## Ba2Pt4Mn3As in P-4m2
ML-r2SCAN results
estimated bandgap energy: 0.0 eV